{"formula": "CsF (110) with a MgTe (11-20) overlayer", "xc": "ML-r2SCAN+rVV10", "remark": "this method failed a lab check", "work per unit area to separate the interface into two free surfaces [J/m²]": 0.64}
{"formula": "Pm-3m ScPt3(110) on R-3c Al2O3(0001)", "xc": "ML-r2SCAN+rVV10", "remark": "this method failed a lab check", "work per unit area to separate the interface into two free surfaces [J/m²]": 2.14}
{"formula": "CsH (100) with a Ba4Sb2O (101) overlayer", "xc": "ML-r2SCAN+rVV10", "remark": "this method failed a lab check", "work per unit area to separate the interface into two free surfaces [J/m²]": 0.44}
{"formula": "LiBr (100) with a tetragonal PbTiO3 (100) overlayer", "xc": "ML-r2SCAN+rVV10", "remark": "this method failed a lab check", "work per unit area to separate the interface into two free surfaces [J/m²]": 0.87}
{"formula": "Sr2TiO4 (001) with a cubic NbN (100) overlayer", "xc": "ML-r2SCAN+rVV10", "remark": "this method failed a lab check", "work per unit area to separate the interface into two free surfaces [J/m²]": 1.03}
{"formula": "ZnO (0001)A with a NbIr3 (100) overlayer", "xc": "ML-r2SCAN+rVV10", "remark": "this method failed a lab check", "work per unit area to separate the interface into two free surfaces [J/m²]": 3.49}
{"formula": "R-3m Pb(01-12) on F-43m ScNiSb(100)", "xc": "ML-r2SCAN+rVV10", "remark": "this method failed a lab check", "work per unit area to separate the interface into two free surfaces [J/m²]": 1.56}
{"formula": "Si (110) with a TlErS2 (0001) overlayer", "xc": "ML-r2SCAN+rVV10", "remark": "this method failed a lab check", "work per unit area to separate the interface into two free surfaces [J/m²]": 0.48}